Learned estimates of DFT results for possibly hypothetical materials.

With ML-r2SCAN, we obtain for BiCu2AlSe4 (I-42m) an in-plane electron effective mass m*ab of 0.58 m0. Calculations on Mg3FeNi9Br24Cl2 (R-3m) with ML-r²SCAN+U+rVV10 yield an in-plane electron effective mass m*ab of 5.9 m0. Calculations on Li2SrGeSe4 (I-42m) with ML-r²SCAN+rVV10 yield an in-plane electron effective mass m*ab of 0.43 m0. Calculations on Y4Cu4O4Se3Po (P4mm) with ML-r2SCAN yield an in-plane electron effective mass m*ab of 0.288 m0. Calculations on magnesium chloride (MgCl2) (R-3m) with ML-r²SCAN+U+rVV10 yield an in-plane electron effective mass m*ab of 0.37 m0. With ML-r²SCAN+rVV10, we obtain for Pb2CuO2Br2 (I4/mmm) an in-plane electron effective mass m*ab of 1.02 m0. With ML-r²SCAN+rVV10, we obtain for SrCdS2 (P63/mmc) an in-plane electron effective mass m*ab of 0.268 m0. With ML-r2SCAN, we obtain for ordered Mg0.5Zn0.5Al2O4 (R3m) an in-plane electron effective mass m*ab of 0.38 m0.